Estimates for ideal, clean interfaces

With ML-estimated r2SCAN+rVV10, we obtain for orthorhombic BaAg2(011)/tetragonal SnO2(110) (remark: this method failed a lab check: work of separation) a work of separation of 1.63 J/m². With ML-estimated r2SCAN+rVV10, we obtain for tetragonal AgAlS2(110)/orthorhombic Sc2Se3(001) a work of separation of 0.55 J/m². Calculations on tetragonal TaAs(103)/cubic Al(100) with ML-estimated r2SCAN+rVV10 yield a work of separation of 1.7 J/m². Calculations on tetragonal Ni2B(101)/orthorhombic InBr(010) with ML-estimated r2SCAN+rVV10 (remark: this method failed a lab check: work of separation) yield a work of separation of 1.3 J/m². Calculations on hexagonal ZrTe(10-10)/orthorhombic NiB(010) with ML-estimated r2SCAN+rVV10 yield a work of separation of 0.91 J/m². With ML-estimated r2SCAN+rVV10, we obtain for monoclinic TaSe3(001)/tetragonal TiGa3(112) a work of separation of 1.04 J/m². With ML-estimated r2SCAN+rVV10, we obtain for cubic Ta(100)/tetragonal SrHBr(001) (remark: this method failed a lab check: work of separation) a work of separation of 0.55 J/m². With ML-estimated r2SCAN+rVV10, we obtain for tetragonal TiAl3(101)/tetragonal Hf2Si(211) a work of separation of 3.37 J/m². With ML-estimated r2SCAN+rVV10, we obtain for Pd(111)/C(110) (diamond structure) (remark: this method failed its lab check) a work of separation of 4.06 J/m². With ML-estimated r2SCAN+rVV10, we obtain for trigonal ZrS2(0001)/hexagonal Na3As(0001) a work of separation of 0.56 J/m². Calculations on tetragonal MoSi2(001)/monoclinic Nb6C5(11-1) with ML-estimated r2SCAN+rVV10 yield a work of separation of 3.25 J/m². Calculations on Fm-3m Mg2Si(110) on P21/c Sr2B2O5(001) with ML-estimated r2SCAN+rVV10 yield a work of separation of 0.91 J/m². With ML-estimated r2SCAN+rVV10, we obtain for tetragonal TaO2(101)/hexagonal Na3As(0001) (remark: this method failed a lab check: work of separation) a work of separation of 0.64 J/m². Calculations on cubic Sc3InN(100)/orthorhombic Ca2Sn(100) with ML-estimated r2SCAN+rVV10 (remark: this method failed a lab check: work of separation) yield a work of separation of 1.38 J/m². Calculations on rhombohedral KSmS2(10-14)/cubic PbTiO3(110) with ML-estimated r2SCAN+rVV10 yield a work of separation of 0.94 J/m². Calculations on Fd-3m Si(100) on I4/mmm K2MgH4(001) with ML-estimated r2SCAN+rVV10 yield a work of separation of 1.18 J/m². Calculations on hexagonal Re(10-10)/tetragonal InGaP2(100) [zincblende (110)] with ML-estimated r2SCAN+rVV10 (remark: this method failed a lab check: work of separation) yield a work of separation of 3.12 J/m². Calculations on Ag(001) on LiAlO2(100) (γ-LiAlO2 structure) with ML-estimated r2SCAN+rVV10 (remark: this method failed a lab check: a work of adhesion's change between two substrates) yield a work of separation of 0.5 J/m². Calculations on cubic TiN(100)/tetragonal Sr4P2O(001) with ML-estimated r2SCAN+rVV10 (remark: this method failed a lab check: work of separation) yield a work of separation of 0.7 J/m². With ML-estimated r2SCAN+rVV10, we obtain for tetragonal In(110)/rhombohedral Y2C(10-14) a work of separation of 1.81 J/m². With ML-estimated r2SCAN+rVV10, we obtain for cubic TiRu(100)/rhombohedral RbLaS2(10-14) (remark: this method failed a lab check: work of separation) a work of separation of 1.65 J/m². With ML-estimated r2SCAN+rVV10, we obtain for cubic Xe(100)/orthorhombic Sc2Te3(001) a work of separation of 0.17 J/m². Calculations on cubic Al(111)/cubic ThN(111) with ML-estimated r2SCAN+rVV10 yield a work of separation of 2.86 J/m². With ML-estimated r2SCAN+rVV10, we obtain for tetragonal Fe2B(001)/hexagonal Nb5N6(10-10) a work of separation of 4.48 J/m². With ML-estimated r2SCAN+rVV10, we obtain for cubic Fe3O4(110)/orthorhombic LaRh(010) a work of separation of 2.14 J/m². With ML-estimated r2SCAN+rVV10, we obtain for Fd-3m LaMg2(111) on P-3m1 PtTe2(0001) a work of separation of 1.62 J/m². With ML-estimated r2SCAN+rVV10, we obtain for hexagonal ThNi2(10-11)/trigonal Li2CeP2(0001) (remark: this method failed a lab check: work of separation) a work of separation of 1.47 J/m². With ML-estimated r2SCAN+rVV10, we obtain for cubic HfRu(110)/orthorhombic AlGaN2(100) [wurtzite (11-20)] (remark: this method failed a lab check: work of separation) a work of separation of 2.81 J/m². With ML-estimated r2SCAN+rVV10, we obtain for tetragonal Pt2Si(101)/tetragonal TiAlN2(001) [rock salt (100)] a work of separation of 2.56 J/m². Calculations on cubic V(110)/cubic HfN(100) with ML-estimated r2SCAN+rVV10 yield a work of separation of 3.44 J/m². With ML-estimated r2SCAN+rVV10, we obtain for cubic LaMg(100)/cubic Si(110) (remark: this method failed a lab check: work of separation) a work of separation of 2.72 J/m². Calculations on P4/mbm YB4(110) on Pmmn Cu3Al(021) with ML-estimated r2SCAN+rVV10 yield a work of separation of 3.03 J/m².